Q: What does ML-hybrid DFT (HSE06) give for the Mo2Rb3Br9(20-21) surface in P6_3/mmc (from the bulk band edges)?
A: The ionization energy is 6.28 eV.